Provenance: each value below was estimated by a machine-learned model emulating the named method, and none was calculated or measured. Some random noise has been added.

Based on ML-estimated HSE06, the binding energy (neutral pair relative to its separate neutral parts, positive if bound) for a single Co interstitial as a nearest neighbour of interstitial O in SiGe, ordered as zinc blende (the real alloy is random) is estimated at 0.12 eV.
Within the ML-estimated HSE06 approximation, the binding energy (separated minus paired, all defects neutral) for one Zr atom in an interstitial position and an extra Na atom between lattice sites on neighbouring sites in GaN (P63mc) takes the value 1.5 eV.
At the ML-estimated r2SCAN+rVV10 level, the work of separation after relaxation for the interface between Cr(110) and Pb-ended PbTiO3(100) (tetragonal perovskite structure) containing Mg at 9.2 atoms per nm² (remark: this method failed a lab check: a work of adhesion's change between two substrates) is 1.75 J/m2.
The complex binding energy (sum of the two neutral formation energies minus that of the neutral pair) for Sb occupying one Ga site as a nearest neighbour of Be at a site normally held by Ga in InGaAs2, according to ML-estimated HSE06, is about 1.40 eV.
System: a single O interstitial in the interfacial region of amorphous TiZrO4/Ge(001) (remark: an idealized interface; a learned potential made the glass); functional: ML-estimated r2SCAN; interfacial dopant segregation energy: about -0.72 eV.
With exchange and correlation described by ML-estimated HSE06, the pair binding energy (energy of the isolated neutral defects minus that of the neutral pair) for the Fe_i defect and the Y_Zr substitutional defect in adjacent positions in the monoclinic ZrO2 lattice is 4.68 eV.
If you need the interface segregation energy for the Au2Ga/Si(001) heterointerface hosting substitutional N (remark: an idealized interface), ML-estimated r2SCAN gives -1.5 eV.
For the relaxed work of separation (impurity left on the energetically preferred surface) of an overlayer of Al(111) on Si3N4(10-10) (β-silicon nitride structure) with 11.3 atoms of F per square nanometre at the buried interface (remark: not checked against measurements), ML-estimated r2SCAN yields 2.7 J/m².
Question: For Zn on the Sn sublattice next to the Pd_i defect in rutile SnO2, what is the pair dissociation energy (energy needed to split the neutral pair into isolated neutral defects) in ML-estimated HSE06? Answer: 4.44 eV.
The table lists the ML-estimated HSE06 binding energy for SiGe, ordered as zinc blende (the real alloy is random) with As on the Ge sublattice sitting right next to one Ag atom in place of a host Si atom (remark: all defects neutral) as about 1.7 eV.
With the ML-estimated r2SCAN functional, the bulk-to-interface transfer energy (dopant energy at the best interface site minus that in the semiconductor) for an extra Zr atom between lattice sites in the interfacial region of amorphous AlO1.29N0.14/Si(001) (remark: an idealized interface; a learned potential made the glass) works out to -0.01 eV.
Turning to Zn at a site normally held by Si where TiAl3 meets Si(111) (remark: an idealized interface), the ML-estimated r2SCAN interfacial dopant segregation energy amounts to -1.36 eV.
This section concerns In substituting for Si at the interface that Si(110) forms with VN (remark: an idealized interface), whose dopant segregation energy in ML-estimated r2SCAN is -1.1 eV.
